Estimates, from a fitted model

Columns: ML-estimated atomic volume [Å³]; ML-estimated Debye temperature θ_D [K]; ML-estimated formation enthalpy [eV/atom]; ML-estimated total thermal conductivity [W/(m K)]; ML-estimated bulk modulus [GPa]
SrV$_{2}$PtO$_{8}$ is 13.85 331 -2.17 2.44 65
LiC$_{6}$O$_{7}$N$_{3}$H$_{2}$ (#14) is 10.56 350 -0.80 2.84 19.5
Cd$_{3}$Si$_{2}$H$_{3}$I$_{3}$O$_{7}$ is 17.33 223 -1.65 1.39 37.9
BaPrNiCuO$_{4.95}$S$_{0.2}$ is 13.05 376 -2.33 2.93 106
Nb$_{10}$Ga$_{6}$N is 15.96 376 -0.46 9.9 182
H6PtC6S2N2 is 12.26 221 0.02 2.87 13.2
Ca$_{21}$Rh$_{4}$Sb$_{18}$ is 27.8 252 -1.03 2.64 49.7
BBrO4 is 13.19 313 -0.74 4.15 20.5
Na$_{3}$GaB$_{4}$Se$_{9}$ is 23.6 185 -0.62 1.45 19.8
Sm$_{2}$Ru$_{2}$P$_{2}$O$_{3}$ is 14.81 389 -2.31 6.7 151
Li$_{4}$Pt$_{2}$TiC$_{4}$O$_{16}$ (#15) is 10.86 387 -1.75 2.42 57
AsKHZnO$_{5}$ (#62) is 12.92 347 -1.69 1.60 46.8
Ti$_{2}$P$_{4}$Ta$_{2}$ClO$_{17}$ (#1) is 14.42 388 -2.75 2.54 49.0
Sc$_{2}$GaNi is 17.58 373 -0.65 22.1 95
Cs2NaCoC4.8Ge1.2N6 (P21/c) is 20.4 229 -0.20 1.18 26.4
EuCdH$_{3}$SO$_{7}$ (#62) is 11.04 343 -1.85 2.23 64
Pr$_{2}$Os$_{2}$O$_{7}$ (#227) is 12.70 432 -2.38 3.54 179
SrLiZr$_{2}$F$_{11}$ is 13.30 328 -3.95 1.44 45.1
ZnH$_{4}$C$_{5}$S$_{2}$O$_{4}$ is 11.63 294 -0.56 2.07 17.7
Rb$_{2}$FeAlF$_{7}$ is 14.53 378 -3.25 1.83 65
PtAg(AsO$_{3}$)$_{2}$ is 13.64 266 -1.06 3.00 60
Ba$_{2}$PrIrS$_{6}$ is 24.2 247 -1.71 0.92 63
SmCd$_{1.9}$Mg$_{0.1}$ (#191) is 24.9 213 -0.39 12.6 57
MnBi3O8 is 12.95 307 -1.32 1.89 98
Si$_{6}$Tl$_{4}$F is 22.6 215 -0.09 5.8 60
Li$_{6}$LaB$_{3}$O$_{9}$ is 10.17 540 -2.74 2.47 75
boron diselenide is 23.5 175 -0.22 5.1 13.6
SmPd4P12 is 16.92 398 -0.53 4.96 124
Sb$_{4}$O$_{3}$Te$_{2}$ is 22.0 214 -0.85 1.18 51
Sm2CoIrO6 is 11.87 342 -2.47 3.00 175
Mg$_{3}$GeN$_{3}$ is 12.54 614 -0.82 5.9 112
NaScS$_{3}$O$_{8}$ is 14.21 338 -2.00 2.22 28.1